Surrogate-model predictions for real and hypothetical materials (not first-principles results).

1. Ti3Pd5/Si(001) interface: ML-r2SCAN with HSE06 band edges (remark: this method failed a lab check) electron barrier 0.51 eV
2. hafnium (Hf) (space group P63/mmc), dilute-limit Zr incorporation: ML-r²SCAN heat of solution from its element 0.12 eV
3. amorphous Si0.38Hf0.35Nb0.22Y0.05O2.08: ML-r2SCAN+rVV10 (remark: a learned potential made the glass) formation energy -3.21 eV/atom
4. I41md TaAs(001) deposited on I4/mcm KN3(112): ML-r2SCAN+rVV10 (remark: this method failed a lab check) work of separation 1.68 J/m²
5. amorphous Ga23Se71Te6: an ML model of a learned potential density 4.51 g/cm³
6. BaO5PtSm2 (space group P4/mbm), indium at the barium position: ML-r2SCAN with HSE06 band edges (remark: further charges may be stable; 4f levels left out) transition level above valence band (+1/0) 1.72 eV
7. crystalline Hf3Al on amorphous HfSiO4: ML-r²SCAN (remark: a learned potential made the glass) unrelaxed work of separation 2.97 J/m²
8. MgO6Ra2Te (space group Fm-3m): ML-r²SCAN electron effective mass 0.32 m_e